Output of a DFT surrogate for materials that may not exist:

When monoclinic Ra4Co3O10 (P2_1/c, No. 14) is calculated with ML-r2SCAN meta-GGA, the effective mass of holes is 11.2 mₑ.
We ran ML-r2SCAN+U+rVV10 on monoclinic RbMgMnCl6 (C2/m, No. 12) and found that its effective mass of holes is 6.3 mₑ.
When Ba6Y2Sn4O17 (P63/mmc) is calculated with ML-r2SCAN meta-GGA, the effective mass of holes is 2.96 mₑ.
We ran ML-r2SCAN+U on Li2Co3NbO8 (P63mc) and found that its effective mass of holes is 7.7 mₑ.